| formula | space group | system | functional | remark | result |
|---|---|---|---|---|---|
| Be-Pt-Zn compound Be₆PtZn | #200 | (201) surface | ML-DFT (r2SCAN) | - | workfunction 4.7 eV |
| HfInAu₂O₄ (hafnium indium gold oxide) | #141 | - | ML-r²SCANh | - | formation energy per atom -1.8 eV/atom |
| ordered Ba₁.₅Sr₁.₅MgO₄ | #2 | - | ML-DFT (r2SCAN) | - | formation energy per atom -2.8 eV/atom |
| glassy Nb₀.₄₆Si₀.₃₆B₀.₁₁Zr₀.₀₇O₁.₆₉₂N₀.₃₂₂ | - | - | ML-r²SCAN+rVV10 | a learned potential made the glass | ρ 3.7 g cm⁻³ |
| RbGeI₃ (rubidium germanium iodide) | #160 | (112̄6) surface | ML-DFT (r2SCAN) | - | VBM depth below vacuum 5.3 eV |
| stack with a mixed oxide of phosphorus (75%) and thallium (25%) between amorphous SiO₂ and amorphous HfO₂ | - | - | ML-DFT (r2SCAN) | a learned potential made the glass; this method failed a lab check; the HfO2 is largely crystalline | V_t shift -0.81 V |
| amorphous SiO₂/HfO₂ with a mixed-oxide dipole layer (50% B, 50% Cs, 3.6×10¹⁴ cations/cm²) | - | - | ML-DFT (r2SCAN) | a learned potential made the glass; this method failed a lab check; the HfO2 is largely crystalline | V_t shift -1.48 V |
| La-Ag-Au compound La₄Ag₃Au | #123 | - | ML-DFT (r2SCAN) | - | plasma energy 4.5 eV |
| Gd₂GeTe₄ | #166 | - | ML-r²SCAN+rVV10 | - | static dielectric constant 44 |
| Ir-Zn-Al compound Ir₃Zn₄Al | #123 | - | ML-DFT (r2SCAN) | - | G-modulus 83 GPa |
| BaZn₃O₄ (barium zinc oxide) | #143 | interstitial barium, growth conditions most conducive to defect formation | ML-r²SCAN with HSE06 band edges | further charges may be stable | formation energy for E_F in the middle of the band gap 2.4 eV |
| P63/mmc Al5C3N(0001) on C2/m AlNbO4(001) | - | - | ML-r²SCAN+rVV10 with HSE06 band edges | - | valence band discontinuity ΔE_v (positive if higher in Al₅C₃N) 3.4 eV |
| SnSiI2 | Pmma | (010) surface | ML-r²SCAN+rVV10 | - | VBM depth below vacuum 4.7 eV |
| ordered Rb₆Zn₁.₅Hg₀.₅Ag₃O₄ | #44 | - | ML-DFT (r2SCAN) | - | G-modulus 11 GPa |
| ordered MgTe₀.₂₅Se₀.₇₅ | #31 | selenium-site vacancy, growth conditions most conducive to defect formation | ML-r²SCAN with HSE06 band edges | further charges may be stable | formation energy for E_F in the middle of the band gap 1.4 eV |
| amorphous Si18Te50Se32 | - | - | ML-hybrid DFT (HSE06) | a learned potential made the glass | estimated gap without tail states 1.7 eV |